Estimated by a model fitted to DFT

Within estimated HSE06, Be on Zn's site next to P on O's site in wurtzite ZnO (P63mc) (remark: shallow levels aren't counted) is found to have a transition level above valence band (+5/+4) of 0.17 eV.

A N atom occupying an O site paired with an extra, interstitial Co atom in α-Al2O3 was studied in estimated HSE06, where its fixed-charge binding energy for N_O(+2) + Co_i(+2) → N_O–Co_i(+4) equals -0.45 eV.

Within estimated HSE06, a nearest-neighbor pair of substitutional Zn on the C sublattice and a Ti atom occupying a Si site in 4H-SiC (remark: shallow levels aren't counted) is found to have a -1/-2 level relative to the VBM of 1.96 eV.

A complex of a Ge_La substitution and a Cl atom at an interstitial site in hexagonal La2O3 (P-3m1) was studied in ML-estimated HSE06, where its pair binding energy (Ge_La(-3) + Cl_i(-1) → Ge_La–Cl_i(-4)) equals 0.42 eV.

A complex of yttrium substituting for hafnium and interstitial nitrogen in monoclinic HfO2 (P21/c) was studied in ML-predicted HSE06, where its stabilization energy of the pair in Y_Hf(0) + N_i(+3) → Y_Hf–N_i(+3) equals 0.71 eV.

Within ML-estimated HSE06, one Mn atom in an interstitial position directly beside interstitial Mn in Ge-I (remark: shallow levels aren't counted) is found to have a distance of the +1/0 level below the conduction band of 0.22 eV.

Interstitial vanadium complexed with N-site Br in wurtzite GaN was studied in ML-predicted HSE06 hybrid DFT (remark: shallow levels aren't counted), where its (4+/3+) transition level above the valence band equals 1.39 eV.

Within ML-estimated HSE06, N atom at an interstitial site carrying total charge 0 in GeO2 (α-quartz) is found to have an energy barrier for diffusion (excluding formation) of 1.41 eV.

Mobile interstitial Ga carrying total charge +3 in tetragonal ZrO2 was studied in ML-predicted r2SCAN, where its migration barrier equals 1.91 eV.

Within estimated HSE06, one Fe atom in an interstitial position as a nearest neighbour of the Zn_Al substitutional defect in w-AlN is found to have a binding energy for all-neutral constituents of 3.5 eV.

Within ML-predicted HSE06, Mo at a site normally held by W paired with Ni at a site normally held by W at nearest-neighbour distance in bulk 2H-WS2 is found to have a binding energy (attraction positive) for Mo_W(0) + Ni_W(-3) → Mo_W–Ni_W(-3) of -0.13 eV.

The Li_i-Mn_i complex in fluorite CaF2 was studied in surrogate HSE06, where its fixed-charge binding energy for Li_i(+1) + Mn_i(+2) → Li_i–Mn_i(+3) equals -0.75 eV.

Ca on Si's site next to interstitial Be in diamond cubic Si (Fd-3m) was studied in surrogate HSE06 (remark: shallow levels aren't counted), where its CBM-referenced depth of ε(+1/0) equals 0.9 eV.

Within surrogate HSE06, the nearest-neighbour configuration of Al substituting for Zr and a single Fe interstitial in HfZrO4 (Pc) (an ordered alloy) (remark: shallow levels aren't counted) is found to have an energy of the +2/+1 transition above the valence band top of 2.27 eV.

The C_O-V_Si pair in low quartz (SiO2) was studied in surrogate HSE06, where its binding energy of the 0 complex equals 6.77 eV.

The Sb_Si-Ti_Si complex in β-Si3N4 was studied in estimated HSE06, where its complex binding energy with E_F at the valence band's top equals 0.07 eV.

A nearest-neighbor pair of a tellurium atom occupying an arsenic site and chlorine in place of one arsenic atom in zinc-blende GaAs (F-43m) was studied in surrogate HSE06, where its binding energy (positive if they attract) (between neutral defects) equals 0.3 eV.

Within ML-estimated r2SCAN, Ge_Si bound to a nearest-neighbour Si vacancy in orthorhombic NiSi is found to have a diffusion barrier of 1.58 eV.

La at a site normally held by Sn with one Ti atom in place of a host Sn atom as its nearest neighbour in rutile SnO2 (P42/mnm) was studied in ML-HSE06, where its binding energy (positive if they attract) (between neutral defects) equals 0.66 eV.

Vacancy-mediated S diffusion in TaC (Fm-3m) (rock-salt, on Ta's site, paired with a vacancy of Ta) was studied in surrogate r2SCAN, where its migration barrier equals 4.85 eV.

Ba migration by the interstitial mechanism in TiO2 (I41/amd) (anatase, charge +2) was studied in ML-estimated r2SCAN, where its activation energy for migration equals 1.13 eV.

Pd interstitial in the 0 charge state in wurtzite BeO was studied in surrogate r2SCAN, where its hopping barrier for long-range diffusion equals 0.75 eV.

F_int in fcc Rh was studied in ML-predicted r2SCAN, where its rate-limiting migration barrier equals 0.66 eV.

Within ML-predicted HSE06, C on O's site next to Ca on In's site in bixbyite In2O3 (Ia-3) (remark: shallow levels aren't counted) is found to have a transition level below conduction band (+5/+3) of 0.59 eV.